Estimates, from a fitted model

# ML-estimated average atomic volume [Å³]; ML-estimated modulus of elasticity [GPa]; ML-estimated temperature of fusion [K]; ML-estimated formation enthalpy [eV per atom]
Sr₃Ga₃BiAsF₂₃ is 13.46 55 930 -3.07
ordered Ba₀.₇₅Sr₀.₂₅Cl₂ is 30.0 35.5 1100 -2.92
O₆PtGe₆Si₂Cl₂ is 19.44 57 1000 -1.48
La₃PRuSe₇ is 25.1 70 1500 -1.55
CsNa₂Si₁₂B₃O₃₀ is 12.79 106 1300 -3.00
Sm₂Fe₀.₅Si₂.₅N₃.₂₂O₃.₇₈ is 13.14 174 1900 -2.47
NaCaBe₂Fe₂O₆F is 10.73 145 1500 -2.55
MgSi₄Pt₃ is 15.33 174 1500 -0.64
Ca₄TaFe₃O₁₂ is 11.37 184 1700 -2.65
CaBiO(IO₄) is 15.95 69 1300 -1.49
Ca₄Eu₃Cl₁₆ is 26.2 38.0 970 -2.68
LiBr₀.₇Cl₀.₃ (space group Fm-3m, cubic) is 19.86 42.9 810 -1.90
CsKNbOF₅ is 18.06 31.4 870 -3.16
BH₄NCl₄ is 15.87 13.4 330 -0.88
PdC36I2Cl2F30 is 14.04 12.7 500 -0.80
Mo2SO8 is 13.98 45.3 700 -1.70
Li₂WSO₆ (space group P2₁3, cubic) is 12.50 58 910 -2.03
Rb₂SrN₁₂ is 16.83 30.0 680 -0.02
C₈H₁₇BrN₂O₈Sb₂ is 10.71 19.8 460 -0.53
KNaPrTaO5 (space group P4/nmm) is 15.29 102 1700 -3.00
K₃Cu₁₁Se₁₆ is 22.1 38.8 860 -0.38
YAl₉GeB₁₈ is 9.86 265 1800 -0.25
MoBr4O15 is 15.71 27.4 400 -0.23
LiFe₂Ge is 12.06 153 1300 -0.18